These calculated values have been blurred a little, so none is exact

Compound & Space group & Case & Functional & Remark & Result \\
\hline
α-Al2O3 & - & Hf on Al's site next to a vacancy of O & approximate HSE06 & - & -1/-2 thermodynamic level (from VBM) 7.4 eV \\
monoclinic HfO2 & P21/c & Lu substituting for Hf in the first coordination shell of Ca on the Hf sublattice & approximate HSE06 & the host may rearrange around Ca_Hf–Lu_Hf(0); the host may rearrange around Ca_Hf–Lu_Hf(-1) & thermodynamic 0/-1 level above the valence band 1.42 eV \\